Crystal & Space group & Case & Method & Result \\
\hline
MoSnAs2 & Pmn21 & (011) surface & ML-RPBE & energy of oxygen adsorption with the revised Perdew–Burke–Ernzerhof (RPBE) functional 0.01 eV \\
Y2MgAu2Al3 & Pm & - & ML-r²SCAN & plasma energy 3.54 eV \\